Values estimated by a neural network for real and hypothetical materials (not first-principles results).

a-Al<sub>0.46</sub>Hf<sub>0.36</sub>Sr<sub>0.18</sub>O<sub>1.59</sub> by ML-r2SCAN with HSE06's shift (remark: a learned potential made the glass; this method failed a lab check) => estimated Tauc band gap 5.73 eV
a-Zr<sub>0.57</sub>Si<sub>0.16</sub>Hf<sub>0.17</sub>Y<sub>0.1</sub>O<sub>1.95</sub> by ML-r2SCAN with HSE06's shift (remark: a learned potential made the glass; this method failed a lab check) => estimated Tauc band gap 5.30 eV
amorphous Sn12Te81Se7 by ML-r2SCAN with HSE06's shift (remark: a learned potential made the glass; this method failed a lab check) => estimated Tauc band gap 0.34 eV
amorphous silicon hafnium oxynitride (Si<sub>0.79</sub>Hf<sub>0.21</sub>O<sub>0.938</sub>N<sub>0.708</sub>) by ML-r2SCAN with HSE06's shift (remark: a learned potential made the glass; this method failed a lab check) => estimated Tauc band gap 4.27 eV
a-Al<sub>0.95</sub>Nb<sub>0.05</sub>O<sub>1.55</sub> by ML-r2SCAN with HSE06's shift (remark: a learned potential made the glass; this method failed a lab check) => estimated Tauc band gap 4.65 eV
a-Ge<sub>0.8</sub>Ti<sub>0.13</sub>La<sub>0.07</sub>O<sub>1.96</sub> by ML-r2SCAN with HSE06's shift (remark: a learned potential made the glass; this method failed a lab check) => estimated Tauc band gap 4.81 eV
amorphous Al85Si11Nb4 oxide by ML-r2SCAN with HSE06's shift (remark: a learned potential made the glass; this method failed a lab check) => estimated Tauc band gap 4.74 eV
amorphous Si68Nb25B7 oxide by ML-r2SCAN with HSE06's shift (remark: a learned potential made the glass; this method failed a lab check) => estimated Tauc band gap 4.89 eV